Estimated by a model fitted to DFT

ML-predicted HSE gives a complex of a tantalum dopant on a hafnium site and a titanium dopant on a hafnium site in polar orthorhombic HfO2 (Pca21) an E_b for Ta_Hf^+1 + Ti_Hf^+2 ⇌ (Ta_Hf–Ti_Hf)^+3 (energy released on pairing) of -0.09 eV.

ML-estimated HSE gives a complex of a substitutional arsenic atom and a substitutional palladium atom in diamond cubic Si (Fd-3m) an E_b for neutral defects (energy released on pairing) of 1.06 eV.

ML-HSE predicts that a complex of a sulfur dopant on an oxygen site and an oxygen vacancy in hexagonal La2O3 (P-3m1) has an E_b for neutral defects (energy released on pairing) of 0.17 eV.

estimated HSE gives a complex of an iron dopant on a gallium site and a tungsten dopant on a gallium site in alpha-GaN an E_b for neutral defects (energy released on pairing) of 0.89 eV.

surrogate HSE gives C on As's site next to interstitial H in zinc-blende GaAs (F-43m) an E_b for p-type limit, E_F = E_v (energy released on pairing) of 1.36 eV.

estimated HSE gives Fe on Zn's site next to Mn on Zn's site in wurtzite ZnO (P63mc) an E_b for neutral defects (energy released on pairing) of 0.19 eV.

surrogate HSE predicts that Al on C's site next to interstitial O in 4H-SiC (P63mc) has an E_b for Al_C^0 + O_i^0 ⇌ (Al_C–O_i)^0 (energy released on pairing) of 1.35 eV.

ML-HSE gives Li on Zn's site next to Ti on In's site in InGaZnO4 (P2/m) (an ordered alloy) an E_b for Li_Zn^0 + Ti_In^+1 ⇌ (Li_Zn–Ti_In)^+1 (energy released on pairing) of 0.09 eV.

ML-HSE predicts that F on O's site next to interstitial Fe in HfSiO4 (I41/amd) has an E_b for F_O^+1 + Fe_i^0 ⇌ (F_O–Fe_i)^+1 (energy released on pairing) of 0.51 eV.

ML-estimated HSE gives a complex of a carbon dopant on an oxygen site and a titanium dopant on a germanium site in rutile GeO2 (P42/mnm) an E_b for C_O^-1 + Ti_Ge^0 ⇌ (C_O–Ti_Ge)^-1 (energy released on pairing) of -0.35 eV.

estimated HSE predicts that In on Al's site next to Li on Al's site in wurtzite AlN (P63mc) has an E_b for In_Al^0 + Li_Al^+1 ⇌ (In_Al–Li_Al)^+1 (energy released on pairing) of 0.05 eV.

estimated HSE predicts that a complex of a carbon dopant on an oxygen site and a zinc dopant on a hafnium site in monoclinic HfZrO4 (Pc) (ordered arrangement of the alloy atoms) has an E_b for C_O^+4 + Zn_Hf^-2 ⇌ (C_O–Zn_Hf)^+2 (energy released on pairing) of 3.5 eV.